Estimates, from a fitted model

# ML-estimated melting temperature T_m [K]; ML-estimated modulus of compression [GPa]; ML-estimated highest zone-center phonon frequency [cm⁻¹]
Rh3WS7 | 1362 94 474
HfNi13 | 1670 196 307
LiSeCP | 613 17.3 1452
MgS2O7 | 817 36.0 1347
CdSb2 (P2_1/c) | 729 35.4 183
EuBr2 | 1044 28.8 146
LuMgC2 | 1997 123 1054